Approximate values: calculated results with some random noise added.

Approximate HSE06 hybrid DFT puts the Eb (positive if bound) for neutral pair from neutral constituents for the Li–Ag complex (Liᵢ–Ag_Zn) in B4 OZn at 1.5 eV.
The approximate HSE06 hybrid DFT data give the Eb (positive if bound) for neutral pair from neutral constituents for the H–Re complex (Hᵢ–Re_W) in 2H-Se₂W (remark: the donor level of Re_W is probably too deep) as about 0.67 eV.
The short answer is that the approximate HSE06 hybrid DFT Eb (positive if bound) for neutral pair from neutral constituents for the O–Sb complex (Oᵢ–Sb_Si) in diamond cubic Si (Fd3̄m) is about 0.0 eV.
If approximate HSE06 hybrid DFT is used for the Sc–Be complex (Sc_Al–Be_Al) in wurtzite AlN (P6₃mc), the resulting Eb (positive if bound) for neutral pair from neutral constituents is about 0.11 eV.
Approximate HSE06 hybrid DFT puts the Eb (positive if bound) for neutral pair from neutral constituents for the vacancy–F complex (V_Si–F_C) in 4H-CSi (remark: v_Si can rearrange into a lower defect) at about 5.4 eV.
